Estimated by a model fitted to DFT

{"compound": "TiSi2(021) (Cmcm) deposited on orthorhombic Ta5B6(111)", "method": "estimated r2SCAN+rVV10", "work of separation [J/m²]": 3.3}
{"compound": "tetragonal SrO2(001) deposited on α-ZnAl2S4(100)", "method": "estimated r2SCAN+rVV10", "work of separation [J/m²]": 0.33}
{"compound": "bcc Li(100) deposited on ferroelectric orthorhombic HfO2(110)", "method": "estimated r2SCAN+rVV10", "remark": "this method failed a lab check: work of separation", "work of separation [J/m²]": 1.59}
{"compound": "cubic LaRu2(111) deposited on cubic HfB12(111)", "method": "estimated r2SCAN+rVV10", "work of separation [J/m²]": 4.97}
{"compound": "rock-salt TbAs(100) deposited on cubic Si(100)", "method": "estimated r2SCAN+rVV10", "remark": "this method failed a lab check: work of separation", "work of separation [J/m²]": 1.37}
{"compound": "I-42d CuInSe2(110) on Fm-3m Rb2TeCl6(110)", "method": "estimated r2SCAN+rVV10", "work of separation [J/m²]": 0.4}
{"compound": "hexagonal TiSe(10-10) deposited on orthorhombic NiGe(001)", "method": "estimated r2SCAN+rVV10", "work of separation [J/m²]": 1.13}
{"compound": "α-Al(100) deposited on rhombohedral NiS(10-11)", "method": "estimated r2SCAN+rVV10", "work of separation [J/m²]": 2.04}
{"compound": "hexagonal Nb2GaC(0001) deposited on hexagonal LaZn5(10-10)", "method": "estimated r2SCAN+rVV10", "work of separation [J/m²]": 3.55}
{"compound": "cubic RbCaF3(100) deposited on cubic CaS(100)", "method": "estimated r2SCAN+rVV10", "work of separation [J/m²]": 0.64}
{"compound": "cubic Fe(100) deposited on monoclinic MoO2(10-1)", "method": "estimated r2SCAN+rVV10", "work of separation [J/m²]": 2.54}
{"compound": "P63/mmc Ti2GaC(0001) on R3m MoS2(0001)", "method": "estimated r2SCAN+rVV10", "remark": "this method failed a lab check: work of separation", "work of separation [J/m²]": 3.35}
{"compound": "tetragonal MoO2(100) deposited on cubic Laves phase YPt2(111)", "method": "estimated r2SCAN+rVV10", "work of separation [J/m²]": 3.36}
{"compound": "Sr(001) on Ta-ended TaN(0001) (tungsten carbide structure)", "method": "estimated r2SCAN+rVV10", "remark": "this method has passed no lab check, and failed one on pairs that react", "work of separation [J/m²]": 2.14}
{"compound": "hexagonal Cr2AlC(10-10) deposited on tetragonal Co2B(211)", "method": "estimated r2SCAN+rVV10", "work of separation [J/m²]": 2.69}
{"compound": "I-42m Cu2CdGeSe4(001) on P-4m2 Si3Ge(110) [diamond structure (100)]", "method": "estimated r2SCAN+rVV10", "work of separation [J/m²]": 1.62}
{"compound": "orthorhombic KAs(001) deposited on cubic GaSb(110)", "method": "estimated r2SCAN+rVV10", "work of separation [J/m²]": 0.43}
{"compound": "orthorhombic BaTiO3(010) deposited on cubic NaCl(100)", "method": "estimated r2SCAN+rVV10", "work of separation [J/m²]": 0.51}
{"compound": "Cd(0001) on VSi2(11−21) (C40 structure)", "method": "estimated r2SCAN+rVV10", "remark": "this method has passed no lab check, and failed one on pairs that react", "work of separation [J/m²]": 1.36}
{"compound": "Im-3m K(111) on Cmcm Hf3AlN(001)", "method": "estimated r2SCAN+rVV10", "work of separation [J/m²]": 0.82}
{"compound": "perovskite GdScO3(100) deposited on cubic MgS(100)", "method": "estimated r2SCAN+rVV10", "work of separation [J/m²]": 0.82}
{"compound": "rhombohedral Sb(0001) deposited on orthorhombic V3B4(001)", "method": "estimated r2SCAN+rVV10", "work of separation [J/m²]": 2.24}
{"compound": "monoclinic Pt5Se4(001) deposited on rhombohedral LaAlO3(11-20)", "method": "estimated r2SCAN+rVV10", "remark": "this method failed a lab check: work of separation", "work of separation [J/m²]": 0.76}
{"compound": "rhombohedral NaLuS2(10-14) deposited on cubic SrTiO3(100)", "method": "estimated r2SCAN+rVV10", "work of separation [J/m²]": 1.65}
{"compound": "cubic CsAu(110) deposited on cubic ZrO2(110)", "method": "estimated r2SCAN+rVV10", "work of separation [J/m²]": 0.59}
{"compound": "orthorhombic SrH2(001) deposited on hexagonal BaAgSb(10-12)", "method": "estimated r2SCAN+rVV10", "work of separation [J/m²]": 0.68}
{"compound": "hexagonal NdGa2(10-11) deposited on hexagonal ZnO(0001)A", "method": "estimated r2SCAN+rVV10", "remark": "this method failed a lab check: work of separation", "work of separation [J/m²]": 2.73}
{"compound": "cubic FeCo(110) deposited on orthorhombic ZrTe5(010)", "method": "estimated r2SCAN+rVV10", "work of separation [J/m²]": 1.28}
{"compound": "α-W(110) deposited on orthorhombic Bi2S3(100)", "method": "estimated r2SCAN+rVV10", "remark": "this method failed a lab check: work of separation", "work of separation [J/m²]": 2.29}
{"compound": "orthorhombic Y3Ge4(001) deposited on hexagonal PtSn(10-11)", "method": "estimated r2SCAN+rVV10", "work of separation [J/m²]": 2.66}
{"compound": "cubic TiC(100) deposited on orthorhombic CaNb2O4(100)", "method": "estimated r2SCAN+rVV10", "remark": "this method failed a lab check: work of separation", "work of separation [J/m²]": 1.63}
{"compound": "orthorhombic TiGe2(111) deposited on hexagonal Tc(10-10)", "method": "estimated r2SCAN+rVV10", "work of separation [J/m²]": 3.6}